Sc$_3$Mn$_3$Al$_4$Zn$_6$Ni$_3$ (Pbam, No. 55) by ML-DFT (r2SCAN) => plasmonic quality −ε1/ε2 at 633 nm 0.2
Ru$_{15}$PtB$_{24}$ (P3m1, No. 156) by ML-DFT (r2SCAN) => spin polarisation of current -3 %
YbRhP (C2, No. 5) by ML-DFT (r2SCAN) => absorption of a small sphere in water (700 to 1350 nm) 5.9 μm²/μm³
BaAc$_2$PdO$_5$ (P4/mbm, No. 127), absolute temperature 300 K by ML-DFT (r2SCAN) => lattice thermal conductivity 2.2 W/(m K)
RbAuThS$_3$ (Cmcm, No. 63) by ML-r2SCAN+rVV10 shifted to the HSE06 gap => refractive index at 589 nm 2.5
melt-quenched amorphous Zr$_{0.47}$Al$_{0.44}$Hf$_{0.09}$O$_{1.78}$ by ML-r2SCAN+rVV10 (remark: a learned potential made the glass) => mean bond length 2.01 Å
AgGaAl4Se8 (P-42m) by ML-DFT (r2SCAN) => hole polaron binding 50 meV
MnTiO4 (P2/c) by ML-r2SCAN+U => distance to the next conduction band of its spin 0.0 eV
K21AcP15Au21 (Pmc21) by ML-DFT (r2SCAN) => hole polaron mass 2.0 m_e
La$_3$Y$_9$Al$_2$Zn$_6$B$_{12}$ (Cmcm, No. 63) by ML-DFT (r2SCAN) => rms Fermi velocity 2.5 ×10⁵ m/s
SrCuIn5 (Cm) by ML-DFT (r2SCAN) => lowest plasmon 11 eV
Y$_4$Lu$_3$Ge$_2$Sb$_2$Se$_3$ (Cmcm, No. 63) by ML-r2SCAN+rVV10 => states at Fermi level 0.35 per eV per atom
Fe$_2$SbO$_4$(PO$_4$) (I-4m2, No. 119) by ML-DFT (r2SCAN) => vibrational free energy (200 K) 73 meV/atom
Cs$_2$PdCl$_2$F$_4$ (I4/mmm, No. 139) by ML-DFT (r2SCAN) => predicted least direct gap 1.8 eV
V$_2$NbPd$_3$ (Imma, No. 74) by ML-DFT (r2SCAN) => mean field temperature 873 K
Nb$_6$InP (Pm-3, No. 200) by ML-DFT (r2SCAN) => absorption of a small sphere in water (700 to 1350 nm) 3.9 μm²/μm³
Ca$_2$NCl (R-3m, No. 166) by ML-hybrid DFT (HSE06) => reflectance below the gap 0.12
Ba$_3$In$_2$Ge$_4$H$_6$Ir$_4$Pd (P-1, No. 2) by ML-hybrid DFT (HSE06) => birefringence 0.42
Ge$_7$In$_3$ (Cmce, No. 64) by ML-DFT (r2SCAN) => absorption of a small sphere in water (400 to 700 nm) 8.7 μm²/μm³
ordered ScIn$_{0.25}$Ga$_{0.75}$ (Pmm2, No. 25) by ML-DFT (r2SCAN) => density 5.0 g/cm³
Ba(VF$_6$)$_2$ (P1, No. 1) by ML-r2SCAN+rVV10 shifted to the HSE06 gap => birefringence at long wavelengths 0.021
HfMnYFe (P4/nmm, No. 129) by ML-DFT (r2SCAN) (remark: probably metallic, and in good metals electrons carry most of the heat) => minimum lattice thermal conductivity 0.63 W/(m K)
Mg$_4$Rh$_5$Hg$_2$ (P4/mmm, No. 123) by ML-DFT (r2SCAN) => elastic constant (C44) 61 GPa
MgBe$_7$Te$_8$ (Cmc2$_1$, No. 36) by ML-r2SCAN with spin–orbit coupling => conduction spin splitting coefficient α 0.104 eV Å
F-43m zinc telluride (110) on R-3c gallium fluoride (10-14) by ML-r2SCAN+rVV10 with HSE06 band edges => conduction offset (film less substrate) 0.0 eV
HgGa$_4$P$_4$Se (R3m, No. 160), absolute temperature 300 K by ML-DFT (r2SCAN) => frequency below which heat is carried (90%) 161 cm-1
Sm$_3$VO$_6$ (R-3, No. 148) by ML-DFT (r2SCAN) (remark: 4f moments left out) => largest atomic moment 1.5 μB
BaY$_2$O$_2$ (I4/mmm, No. 139) by ML-DFT (r2SCAN) => mean sound speed 2.4 km/s
P4$_2$/ncm gold(I) iodide (001) on I4/mmm bismuth oxytelluride (103) by ML-r2SCAN+rVV10 with HSE06 band edges => conduction offset (film less substrate) 1.4 eV
Ba$_2$IrO (P2$_1$/m, No. 11) by ML-r2SCAN+rVV10 => absorption of a small sphere in water (700 to 1350 nm) 5.7 μm²/μm³
Ti$_4$TaCo (Cmmm, No. 65), neutral missing tantalum atom by ML-DFT (r2SCAN) => change of the net moment by a vacancy 0.02 μB
LaYBiS (R3m, No. 160) by ML-r2SCAN+rVV10 => states at Fermi level with spin-orbit coupling 0.47 per eV per atom